Rough figures, taken from calculations and perturbed at random

With approximate HSE06 hybrid DFT, we obtain for N on O's site next to N on O's site in alpha-Al2O3 (R-3c) (remark: N_O–N_O(+4) may not be converged; the host may rearrange around N_O–N_O(+3); the host may rearrange around N_O–N_O(+4)) a (3+/4+) thermodynamic transition level above the valence band edge of 0.47 eV. Calculations on an oxygen vacancy neighboring an oxygen vacancy in monoclinic hafnium dioxide (P21/c, #14) with approximate HSE06 hybrid DFT yield a (2-/1-) thermodynamic transition level above the valence band edge of 5.27 eV. Calculations on a magnesium substitutional on silicon neighboring a fluorine substitutional on oxygen in alpha-quartz silicon dioxide (P3221, #154) with approximate HSE06 hybrid DFT (remark: F_O–Mg_Si(-3) may not be converged; at or just beyond a band edge in HSE06) yield a (3-/1-) thermodynamic transition level above the valence band edge of 7.81 eV. With approximate HSE06 hybrid DFT, we obtain for an oxygen substitutional on carbon neighboring a nitrogen substitutional on carbon in 4H-silicon carbide an E_bind (positive if bound) for N_C^{1+} + O_C^{2+} -> (N_C–O_C)^{3+} of -0.96 eV. Calculations on Ge_i migration in gallium(III) nitride (P63mc, #186) (wurtzite, q=+2) with approximate HSE06 hybrid DFT yield a migration barrier in the (0 0 1) plane of 0.49 eV. With approximate HSE06 hybrid DFT, we obtain for Ge on Zr's site next to Nb on Zr's site in monoclinic ZrO2 (P21/c) a (1+/2+) thermodynamic transition level above the valence band edge of -0.24 eV. Calculations on La_i migration in aluminum nitride (P63mc, #186) (wurtzite, q=+3) with approximate HSE06 hybrid DFT (remark: In r2SCAN a form with the displaced host atom further from the guest, or the host further rearranged, lies up to 1.0 eV below the lowest compact form) yield a migration barrier in the (0 0 1) plane of 1.89 eV. Calculations on fluorine in an interstitial position neighboring a substitutional zinc impurity in diamond cubic silicon (Fd-3m, #227) with approximate HSE06 hybrid DFT yield an acceptor ionization energy (1-/0) of 0.7 eV. Calculations on a titanium substitutional on hafnium neighboring a fluorine substitutional on oxygen in HZO (Pc, #7) (long-range-ordered alloy) with approximate HSE06 hybrid DFT yield an acceptor ionization energy (1-/0) of 4.72 eV.